Approximate values from a learned model (not first-principles results):

Compound & Space group & Case & Theory & Remark & Result \\
\hline
Zn5Au2O8 & I4/mmm & - & ML-r2SCAN & - & maximum phonon frequency 676 cm⁻¹ \\
tetragonal intermetallic Ir$_2$AgSn$_2$ & No. 127 & - & ML-r2SCAN & - & C$_{66}$ 57.2 GPa \\
Sr3H6K2N10O4 & P-1 & - & ML-r2SCAN+rVV10 shifted to the HSE06 gap & - & predicted E$_{onset}$ − E$_g$ 0.124 eV \\
Sc2MoSi2 & Immm & - & ML-r2SCAN & - & volume 17.4 A^3/atom \\
triclinic Bi$_8$GeAs$_7$S$_{24}$ & No. 1 & - & ML-r2SCAN+rVV10 & - & volume 24.0 A^3/atom \\
tetragonal intermetallic Sc$_4$RhBi$_3$ & No. 139 & - & ML-r2SCAN & - & imaginary part of the interband dielectric function at 3 eV 15.5 \\
Rb2SeO4 & Pnma & - & ML-HSE06 & - & R (below E$_g$) 0.0443 \\
aluminium diboride-type MgB$_2$(10$\bar{1}$1)–Bi(0001) interface & - & - & ML-r2SCAN+rVV10 & this method failed a lab check & W$_{adh}$ (upper limit 2 × metal surface energy) 0.60 J m-2 \\
triclinic NpS$_2$BrCl & No. 2 & - & ML-r2SCAN+rVV10 shifted to the HSE06 gap & - & predicted E$_{onset}$ − E$_g$ 0.057 eV \\
rhombohedral silver telluride (AgTe) & No. 166 & - & ML-r2SCAN+rVV10 & - & imaginary part of the dielectric constant at a wavelength of 633 nm 2.9 \\
orthorhombic intermetallic Zr$_7$Pd$_{13}$ & No. 47 & - & ML-r2SCAN & - & Young's modulus E 111 GPa \\
monoclinic MgGa$_2$CN$_4$ & No. 7 & - & ML-DD-r2SCANH with spin-orbit coupling & - & smallest vertical gap relative to the band gap E$_g$, both from DD-r2SCANH 0.089 eV \\
tetragonal Sr$_3$Li$_2$Fe$_2$O$_5$S$_2$ & No. 139 & - & ML-r2SCAN & - & first-moment Debye temperature 539 K \\
CaPt2Bi2 & P4/nmm & - & ML-r2SCAN+rVV10 & - & dip reflectance 40.2 % \\
orthorhombic Al$_3$S$_3$I & No. 47 & - & ML-r2SCAN+rVV10 & - & characteristic Debye temperature Θ 290 K \\
SrIn2P2 & P63/mmc & Se on P's site, in the growth that favours it most & ML-r2SCAN+rVV10 with HSE06 band edges & further charges may be stable & defect formation energy of the -1 charge state for E$_F$ at the valence band edge 2.81 eV \\
tetragonal intermetallic Ca$_2$Pt$_3$InSn$_4$ & No. 115 & - & ML-r2SCAN & - & plasmonic quality factor −ε$_1$/ε$_2$ at 633 nm 0.15 \\
monoclinic scandium manganese oxide (Sc$_{11}$MnO$_{18}$) & No. 7 & - & ML-r2SCAN+U & - & Young's modulus E 204 GPa \\
monoclinic SrFe$_2$Ge$_7$MoO$_{22}$ & No. 14 & - & ML-r2SCAN & - & specific heat at constant volume at 298 K 0.514 kJ/(kg K) \\
cubic calcium strontium oxide (Ca$_3$SrO$_4$) & No. 221 & - & ML-GW (G0W0@r2SCAN) & - & predicted band gap with SOC 5.98 eV \\
NbIn10PtRh6 & C2/m & - & ML-r2SCAN & - & lightness in the CIE L*a*b* color space 76.8 \\
triclinic LiGeS$_2$ & No. 2 & - & ML-r2SCAN & - & m$_h$* along c 1.03 m₀ \\
rhombohedral InNiGeBiO$_6$ & No. 148 & - & ML-HSE06 & - & net spin moment 0.000 μB per atom \\
RhGaCO & R-3m & - & ML-r2SCAN & - & Fröhlich polaron constant α of conduction electrons 0.73 \\